{"formula": "AgPd7Pt3Sr6", "sg": "C2/m", "xc": "ML-DFT (r2SCAN)", "volume-specific absorption cross-section σ_abs/V of a small sphere in H₂O (400–700 nm) [μm²/μm³]": 19.1}
{"formula": "InNa2P3S12Sb2", "sg": "P21", "xc": "ML-DFT (r2SCAN)", "highest figure of merit for piezoelectric energy harvesting [GPa]": 0.75}
{"formula": "FeIr8Ni3", "sg": "P4/mmm", "xc": "ML-DFT (r2SCAN)", "ε2^inter(3 eV)": 18.0}
{"formula": "Li2ScReO6", "sg": "Fmmm", "xc": "ML-r²SCAN shifted to the HSE06 gap", "long-wavelength limit of the optical refractive index n∞": 2.31}
{"formula": "STeZr", "sg": "C2/m", "xc": "ML-r²SCAN+rVV10", "root-mean-square Fermi velocity [×10⁵ m/s]": 2.43}
{"formula": "BiIn2MnS6", "sg": "C2/c", "xc": "ML-r²SCAN shifted to the HSE06 gap", "ideal solar conversion efficiency of a 0.5 micron thick PV cell without phonon-assisted absorption [%]": 26.9}
{"formula": "Hf15Ir15P6S4Si5", "sg": "Cmmm", "xc": "ML-DFT (r2SCAN)", "absolute value of the spin polarization at EF [%]": 3.8}
{"formula": "Ag2CdS4Si", "sg": "I-4", "xc": "ML-r²SCAN+rVV10", "Young's modulus E [GPa]": 41.3}